{"formula": "interface between largely disordered Pb3Zr and a-HfSiO4, with 4.5 interfacial O atoms per nm²", "xc": "ML-r2SCAN", "remark": "a learned potential made the glass; this method failed a lab check", "effective metal work function [eV]": 4.50}
{"formula": "SCu5P", "sg": "Im-3m, No. 229", "case": "interstitial S diffusion, path: the easiest", "xc": "ML-r2SCAN on a learned potential's paths", "barrier height for migration [eV]": 0.58}
{"formula": "Zr2Ga/Si (100) stack, with segregated Mg", "xc": "ML-r2SCAN", "energy per unit interface area [J m⁻²]": -0.01}
{"formula": "Ti2Ni2BaO7", "sg": "I4/mmm, No. 139", "xc": "ML-r2SCAN+U", "remark": "without LO-TO splitting", "top zone-centre optical mode [cm^-1]": 727}
{"formula": "Cr2Na2GeSe6", "sg": "C2/m, No. 12", "xc": "ML-r2SCAN", "conduction-band effective mass [m₀]": 1.53}
{"formula": "HTlSe", "sg": "C2/m, No. 12", "case": "(001)-oriented surface, from the bulk band edges", "xc": "ML-HSE06", "ionization potential (IP) [eV]": 4.65}
{"formula": "P2O5-SiO2-HfO2-Ta2O5 glass (molar ratio 52.3:21.9:21.9:3.9)", "xc": "ML-r2SCAN+rVV10", "remark": "a learned potential made the glass", "E_form [eV/atom]": -2.62}
{"formula": "Cd(0001) on B-ended AlB2(0001) (aluminium diboride structure)", "xc": "ML-r2SCAN+rVV10", "remark": "this method failed a lab check", "ideal work of separation (W_sep) [J m⁻²]": 1.34}
{"formula": "Al2ZnSe2O2", "sg": "C2, No. 5", "xc": "ML-r2SCAN and r2SCAN+rVV10", "static k value": 8.3}
{"formula": "ML PtS2/TaN (100) interface", "xc": "ML-r2SCAN+rVV10", "ideal work of separation (unrelaxed) [J m⁻²]": 2.85}
{"formula": "K3Ta4Ti3Cr3O22", "sg": "P-1", "xc": "ML-HSE06", "predicted band gap E_g [eV]": 3.68}
{"formula": "MgSe/In0.625Al0.3125Ga0.0625As, strained to GaAs (001)", "xc": "ML-HSE06 with spin–orbit coupling", "remark": "this method failed a lab check", "valence-band offset (MgSe minus In0.625Al0.3125Ga0.0625As) [eV]": -1.82}
{"formula": "IrIn9Sc2O9", "sg": "C2/m, No. 12", "xc": "ML-r2SCAN", "formation enthalpy [eV/atom]": -1.80}
{"formula": "Mg23Sr6C", "sg": "Fm-3m, No. 225", "xc": "ML-r2SCAN", "plasma frequency [eV]": 2.46}
{"formula": "BaMo4O8(PO4)2", "sg": "I-42m", "case": "interstitial H", "xc": "ML-r2SCAN with HSE06 band edges", "remark": "further charges may be stable", "charge-state transition level (+1/0) referenced to the VBM [eV]": 1.82}
{"formula": "amorphous W52La39Zr9 oxide", "xc": "ML-r2SCAN with HSE06's shift", "remark": "a learned potential made the glass; this method failed a lab check", "predicted optical band gap (Tauc) [eV]": 4.42}